Surrogate-model predictions

estimated HSE06 run on polar orthorhombic HfO₂ (space group Pca2₁, orthorhombic), substitutional Fe on the Hf site next to substitutional Si on the Hf site finished: binding energy (positive if they attract) (Fe_Hf(-2) + Si_Hf(0) → Fe_Hf–Si_Hf(-2)) = 0.36 eV
ML-predicted HSE06 run on alpha-Al₂O₃, Al monovacancy next to the O self-interstitial finished: binding energy (positive if they attract) (v_Al(-3) + O_i(0) → v_Al–O_i(-3)) = 0.81 eV